# Approximate values from a learned model for real and hypothetical materials (not simulated directly)

[ML-r2SCAN, quasi-harmonic to first order] BeCo12Ge3Au3 (No. 8): r²SCAN orientation-averaged coefficient of linear thermal expansion at 300 K = 14.0 ppm/K
[ML-r²SCAN] Sn5Bi2Sb3Pd5 (No. 132): orientation-averaged linear expansion coefficient α(300 K) = 13.7 ppm/K
[ML-r2SCAN, quasi-harmonic to first order] ZrHfO4 (No. 47): r²SCAN orientation-averaged coefficient of linear thermal expansion at 300 K = 4.2 ppm/K
[ML-r2SCAN, quasi-harmonic to first order] CaTi2SnO6 (No. 36): r²SCAN orientation-averaged coefficient of linear thermal expansion at 300 K = 8.1 ppm/K
[ML-r2SCAN+U] RhPO4 (No. 63): orientation-averaged linear expansion coefficient α(300 K) = 5.6 ppm/K
[ML-r2SCAN, quasi-harmonic to first order] CaMn3Se6 (Immm): r²SCAN orientation-averaged coefficient of linear thermal expansion at 300 K = 16.1 ppm/K
[ML-r2SCAN, quasi-harmonic to first order] Zr5Ru4Zn (No. 123): r²SCAN orientation-averaged coefficient of linear thermal expansion at 300 K = 7.3 ppm/K
[ML-r2SCAN, quasi-harmonic to first order] Cs3Ga3C16 (No. 189): r²SCAN orientation-averaged coefficient of linear thermal expansion at 300 K = 11.5 ppm/K
[ML-r2SCAN, quasi-harmonic to first order] Zr3WOs3 (No. 148): r²SCAN orientation-averaged coefficient of linear thermal expansion at 300 K = 5.7 ppm/K
[ML-r2SCAN, quasi-harmonic to first order] Gd3YO6 (No. 206): r²SCAN orientation-averaged coefficient of linear thermal expansion at 300 K = 6.7 ppm/K
[ML-r2SCAN+rVV10] Sn3GeSe4 (No. 160): orientation-averaged linear expansion coefficient α(300 K) = 12.9 ppm/K
[ML-r2SCAN, quasi-harmonic to first order] Cd4BeO5 (No. 82): r²SCAN orientation-averaged coefficient of linear thermal expansion at 300 K = 4.6 ppm/K